Estimates for ideal, clean interfaces

film of cubic Ta₃Al₂C(110) on L12 Ni₃Si(110) / ML-r2SCAN+rVV10 / work of separation: 5.39 J/m²
film of hexagonal Pd₂Ge(11-21) on hexagonal NbAu₂(10-10) / ML-r2SCAN+rVV10 / work of separation: 3.76 J/m²
film of rhombohedral Y₂C(0001) on cubic BP(111)A / ML-r2SCAN+rVV10 (remark: this method failed a lab check: work of separation) / work of separation: 3.04 J/m²
film of B2 TiTc(110) on hexagonal Nb₃Te₄(10-10) / ML-r2SCAN+rVV10 / work of separation: 2.12 J/m²
film of cubic TaN(100) on cubic YZn(100) / ML-r2SCAN+rVV10 / work of separation: 2.81 J/m²
film of monoclinic TaSe₃(001) on tetragonal NbTe₄(100) / ML-r2SCAN+rVV10 / work of separation: 0.33 J/m²
film of fcc Pt(100) on cubic CuBr(110) / ML-r2SCAN+rVV10 (remark: this method failed a lab check: work of separation) / work of separation: 1.39 J/m²
film of hexagonal Ti₂AlC(0001) on hexagonal ZrNi₃(0001) / ML-r2SCAN+rVV10 / work of separation: 4.53 J/m²
film of hexagonal Ti₂InN(0001) on cubic LaZn(100) / ML-r2SCAN+rVV10 / work of separation: 3.35 J/m²
P-3m1 TiSe2(0001) on P213 PdGa(111) / ML-r2SCAN+rVV10 / work of separation: 1.16 J/m²
R-3m KErS2(10-14) on P42/mnm GeO2(100) / ML-r2SCAN+rVV10 / work of separation: 0.6 J/m²
film of bcc Nb(111) on cubic V₃Ge(111) / ML-r2SCAN+rVV10 / work of separation: 4.42 J/m²